Learned estimates of DFT results for materials that may not exist (not simulated directly).

| formula | symmetry | theory | G-modulus [GPa] |
|---|---|---|---|
| RbMgB7CN4 | R3m | ML-DFT-r2SCAN | 88 |
| SrAu10O6 | C2 | ML-r2SCAN+U | 11.7 |
| IrPt3Si4 | Pm | ML-DFT-r2SCAN | 92 |
| Mn2GeO6 | P-31m | ML-DFT-r2SCAN | 160 |